Ca$_3$O$_4$ (space group P4$_2$/mbc, #135)
functional: ML-r2SCAN
vibrational Helmholtz energy A$_{vib}$ at 1000 K: -238 meV per atom

Re$_2$Mg$_3$ThLa$_6$ (space group P6$_3$/mmc, #194)
functional: ML-r2SCAN
vibrational Helmholtz energy A$_{vib}$ at 1000 K: -519 meV per atom

CuAl$_2$Ba$_2$P$_3$ (space group P6$_3$/mmc, #194)
functional: ML-r2SCAN
vibrational Helmholtz energy A$_{vib}$ at 1000 K: -372 meV per atom

Ca6ZrO8 (space group Fm-3m)
functional: ML-r2SCAN
vibrational Helmholtz energy A$_{vib}$ at 1000 K: -229 meV per atom

RuSrTeO$_6$ (space group P312, #149)
functional: ML-r2SCAN
vibrational Helmholtz energy A$_{vib}$ at 1000 K: -219 meV per atom

SnCdSb$_2$ (space group I$\bar{4}$2d, #122)
functional: ML-r²SCAN+rVV10
vibrational Helmholtz energy A$_{vib}$ at 1000 K: -514 meV per atom

KYP4O12 (space group C2/c)
functional: ML-r2SCAN
vibrational Helmholtz energy A$_{vib}$ at 1000 K: -159 meV per atom

CeLi$_2$K$_2$O$_4$ (space group C2/m, #12)
functional: ML-r2SCAN
vibrational Helmholtz energy A$_{vib}$ at 1000 K: -263 meV per atom

Zn$_2$MnSrF$_{10}$ (space group R3c, #161)
functional: ML-r²SCAN+U
vibrational Helmholtz energy A$_{vib}$ at 1000 K: -286 meV per atom

Ba3GaF9 (space group Pnma)
functional: ML-r2SCAN
vibrational Helmholtz energy A$_{vib}$ at 1000 K: -347 meV per atom

Ra$_4$SiI$_4$ (space group C2/m, #12)
functional: ML-r²SCAN+rVV10
vibrational Helmholtz energy A$_{vib}$ at 1000 K: -617 meV per atom

Cs$_2$TeSe$_2$ (space group Cmc2$_1$, #36)
functional: ML-r²SCAN+rVV10
vibrational Helmholtz energy A$_{vib}$ at 1000 K: -588 meV per atom